Approximate values: calculated results with some random noise added.

For the conduction band step from ZnPS3 to MoTe2 of a MoTe2/ZnPS3 van der Waals heterostructure, approximate r2SCAN+rVV10 with HSE06 band edges yields -0.3 eV.
Within the approximate r2SCAN+rVV10 with HSE06 band edges approximation, the conduction band step from Mo0.25W0.75Se2 to WSe2 for a WSe2/Mo0.25W0.75Se2 van der Waals heterostructure takes the value about -0.25 eV.
The approximate r2SCAN+rVV10 with HSE06 band edges functional places the conduction band step from HfS2 to Mo0.25W0.75Se2 for a Mo0.25W0.75Se2/HfS2 van der Waals heterostructure at 1.44 eV.
For a BiOCl/GaS van der Waals heterostructure, the approximate r2SCAN+rVV10 with HSE06 band edges conduction band step from GaS to BiOCl is about -0.80 eV.
For a LaOCl/WSi2N4 van der Waals heterostructure, the conduction band step from WSi2N4 to LaOCl expected from approximate r2SCAN+rVV10 with HSE06 band edges is about 0.85 eV.
